A machine-learned model estimated all of the following values to approximate the stated functional; they are not calculations or measurements. Some random noise has been added.

Our estimated HSE06 estimate of the incremental interstitial binding energy for the defect in silicon made by adding a single C interstitial to a vacancy decorated with two N on adjacent substitutional sites (remark: all defects neutral) is 2.1 eV.
The estimated HSE06 prediction for the interstitial trapping energy (energy before capture minus energy after, neutral charge states throughout) of the complex formed when the F interstitial joins the vacancy-dopant cluster Sb2V in silicon is 3.0 eV.
Note on the Sb_Si substitutional defect placed at the amorphous B0.9Hf0.1O1.55-on-Si(001) interface (remark: an idealized interface; a learned potential made the glass): solute segregation energy (energy with the dopant at its preferred interface site less that with it in the semiconductor) with estimated r2SCAN is -0.2 eV.
The estimated HSE06 pair binding strength (energy by which the neutral pair lies below its separate neutral constituents) for monolayer WSe2 with one Bi atom in place of a host W atom sitting right next to the V_Se defect is about 2.06 eV.
Note on the V_Ce defect adjacent to Pd at an interstitial site in CeO2 (Fm-3m): binding energy (neutral pair relative to its separate neutral parts, positive if bound) with estimated HSE06 is 5.4 eV.
Estimated r2SCAN predicts the interface segregation energy (lowest-energy interface site minus semiconductor bulk site) for interstitial Li at the interface between YRh2 and SiGe(001) (remark: an idealized interface) to be about -0.3 eV.
Estimated HSE06 | a defect pair in SiGe, ordered as zinc blende (the real alloy is random) with an interstitial C atom next to the Ru_i defect | pair dissociation energy (energy needed to split the neutral pair into isolated neutral defects) | 1.0 eV
